Compound, Space group, Functional, (ρλ)_max (worst transport axis) [×10⁻¹⁶ Ω m²]
La4FeCo4Sn8Rh2, P-1, ML-r²SCAN, 53